Machine-learning estimates, not calculations

Calculations on IrSi (101) [Pnma] on TmIn3 (100) [Pm-3m] with estimated r2SCAN+rVV10 yield a work per unit area to separate the interface into two free surfaces of 2.6 J m-2. Calculations on TaN (10-10) [P-62m] on Ni3Si (100) [Pm-3m] with estimated r2SCAN+rVV10 yield a work per unit area to separate the interface into two free surfaces of 4.6 J m-2. Calculations on the La (111)–Ti-ended Mn5Si3-structured Ti5Si3 (10−11) interface with estimated r2SCAN+rVV10 (remark: this method has passed no lab check, and failed one on pairs that react) yield a reversible work per unit area to separate the interface into two free surfaces of 2.6 J m-2. With estimated r2SCAN+rVV10, we obtain for ZnSnP2 (101) [I-42d] on NbBO4 (100) [I41/amd] a work per unit area to separate the interface into two free surfaces of 0.6 J m-2. Calculations on Pd4Se (100) [P-421c] on PtSb (10-10) [P63/mmc] with estimated r2SCAN+rVV10 yield a work per unit area to separate the interface into two free surfaces of 2.7 J m-2. With estimated r2SCAN+rVV10, we obtain for P-6m2 ZrTe(11-20) on Im-3m Fe(110) a work per unit area to separate the interface into two free surfaces of 2.5 J m-2. With estimated r2SCAN+rVV10, we obtain for WC (11-20) [P-6m2] on ZrIr3 (111) [Pm-3m] a work per unit area to separate the interface into two free surfaces of 5.7 J m-2. Calculations on I41/a BaMoO4(101) on P-3m1 Mg3Sb2(10-11) with estimated r2SCAN+rVV10 yield a work per unit area to separate the interface into two free surfaces of 0.5 J m-2. With estimated r2SCAN+rVV10, we obtain for P-421m BaSe3(100) on F-43m AlSb(111)B a work per unit area to separate the interface into two free surfaces of 1.3 J m-2. With estimated r2SCAN+rVV10, we obtain for Fm-3m Al(100) on P4mm PbTiO3(100) (remark: this method failed a lab check: work of separation) a work per unit area to separate the interface into two free surfaces of 1.6 J m-2. With estimated r2SCAN+rVV10, we obtain for PdAs2 (111) [Pa-3] on Ti2AlC (0001) [P63/mmc] a work per unit area to separate the interface into two free surfaces of 4.1 J m-2. With estimated r2SCAN+rVV10, we obtain for YSi2 (10-10) [P6/mmm] on IrO2 (110) [P42/mnm] a work per unit area to separate the interface into two free surfaces of 3.3 J m-2. With estimated r2SCAN+rVV10, we obtain for SrSn (010) [Cmcm] on Ni (110) [Fm-3m] a work per unit area to separate the interface into two free surfaces of 2 J m-2. With estimated r2SCAN+rVV10, we obtain for MgPd (110) [Pm-3m] on Nb2C (100) [Pnma] a work per unit area to separate the interface into two free surfaces of 2.6 J m-2. With estimated r2SCAN+rVV10, we obtain for Fe (110) [Im-3m] on TiS2 (0001) [P-3m1] (remark: this method failed a lab check: work of separation) a work per unit area to separate the interface into two free surfaces of 2 J m-2. With estimated r2SCAN+rVV10, we obtain for CdSe (100) [F-43m] on BiOBr (001) [P4/nmm] a work per unit area to separate the interface into two free surfaces of 0.2 J m-2. Calculations on the Ir (111)–Al-ended 211 MAX-structured Nb2AlC (0001) interface with estimated r2SCAN+rVV10 (remark: this method has passed no lab check, and failed one on pairs that react) yield a reversible work per unit area to separate the interface into two free surfaces of 5.2 J m-2. Calculations on Cr (110) [Im-3m] on Ca2SnO4 (010) [Pbam] with estimated r2SCAN+rVV10 (remark: this method failed a lab check: work of separation) yield a work per unit area to separate the interface into two free surfaces of 3.5 J m-2. With estimated r2SCAN+rVV10, we obtain for Hf (10-10) [P63/mmc] on Rh (110) [Fm-3m] a work per unit area to separate the interface into two free surfaces of 5.8 J m-2. With estimated r2SCAN+rVV10, we obtain for Ta2Si (101) [I4/mcm] on BaO (100) [Fm-3m] (remark: this method failed a lab check: work of separation) a work per unit area to separate the interface into two free surfaces of 1.8 J m-2. Calculations on CdAs2O6 (10-10) [P-31m] on ZrO2 (100) [Pca21] with estimated r2SCAN+rVV10 yield a work per unit area to separate the interface into two free surfaces of 2.6 J m-2. With estimated r2SCAN+rVV10, we obtain for Hf3Si2 (100) [P4/mbm] on SiGe (110) [F-43m] (remark: this method failed a lab check: work of separation) a work per unit area to separate the interface into two free surfaces of 3.1 J m-2. With estimated r2SCAN+rVV10, we obtain for HfTe2 (0001) [P-3m1] on MgTe2O5 (001) [Pbcn] (remark: this method failed a lab check: work of separation) a work per unit area to separate the interface into two free surfaces of 0.2 J m-2. Calculations on P42/mnm MoO2(100) on Cmcm BaCu4S3(010) with estimated r2SCAN+rVV10 (remark: this method failed a lab check: work of separation) yield a work per unit area to separate the interface into two free surfaces of 0.8 J m-2.